Surrogate-model predictions

zincblende ZnTe, diffusion of interstitial Lu, triply positive by ML-estimated HSE06 -> migration barrier 1.38 eV
wurtzite BeO, O-site N complexed with Li at an interstitial site by ML-HSE06 (remark: shallow levels aren't counted) -> transition level above valence band (0/-2) 9.05 eV
zinc-blende ZnSe (F-43m), Zr on Zn's site next to a vacancy of Zn by surrogate HSE06 -> binding energy (positive if they attract) (Zr_Zn(+2) + v_Zn(-2) → Zr_Zn–v_Zn(0)) 1.62 eV
diamond (C), P at a substitutional site complexed with Cu at an interstitial site by surrogate HSE06 -> binding energy (positive if they attract) (Fermi level at the conduction band's bottom) 1.67 eV
α-Al2O3 (R-3c), Si on Al's site next to interstitial C by surrogate HSE06 (remark: shallow levels aren't counted) -> transition level above valence band (-2/-3) 7.14 eV
wurtzite ZnO, diffusion of interstitial In, triply positive by ML-estimated r²SCAN -> migration barrier 1.07 eV
HfO2 (Pca21), Lu on Hf's site next to Zr on Hf's site by ML-estimated HSE06 -> binding energy (positive if they attract) (Fermi level at mid-gap) 0 eV
diamond cubic Si (Fd-3m), K on Si's site next to interstitial Ni by surrogate HSE06 (remark: shallow levels aren't counted) -> transition level above valence band (0/-1) 0.73 eV
zinc-blende SiGe (F-43m), Mg on Si's site next to Ru on Ge's site, an ordered alloy by ML-predicted HSE06 -> binding energy (positive if they attract) (Fermi level at mid-gap) 1.76 eV
α-quartz SiO2 (P3221, #154), Si-site P complexed with K at an interstitial site by ML-estimated HSE06 (remark: shallow levels aren't counted) -> transition level above valence band (0/-2) 7.41 eV
wurtzite AlN (P63mc, #186), N-site Cl complexed with Al-site Hf by surrogate HSE06 -> binding energy (positive if they attract) (Fermi level at mid-gap) -1.23 eV
4H-SiC (P63mc, #186), Si-site Ge complexed with C-site Hf by ML-predicted HSE06 -> binding energy (positive if they attract) (Ge_Si(0) + Hf_C(+2) → Ge_Si–Hf_C(+2)) 0.27 eV
cubic Sc2O3 (Ia-3), Y on Sc's site next to interstitial N by ML-HSE06 -> binding energy (positive if they attract) (Fermi level at the conduction band's bottom) 0.53 eV
zinc-blende InP (F-43m), As on In's site next to Sn on In's site by estimated HSE06 (remark: shallow levels aren't counted) -> transition level above valence band (+3/+2) 0.31 eV
hexagonal La2O3 (P-3m1), Zr on La's site next to interstitial F by ML-HSE06 (remark: shallow levels aren't counted) -> transition level above valence band (0/-2) 4.92 eV
rutile SnO2 (P42/mnm, #136), Sn-site Sc complexed with Sn-site Y by ML-predicted HSE06 (remark: shallow levels aren't counted) -> transition level below conduction band (+1/0) 2.18 eV